Compound, Symmetry, Theory, Young's modulus [GPa]
orthorhombic BiCs2SbO8, "P2_12_12_1, orthorhombic", ML-r2SCAN, 38.0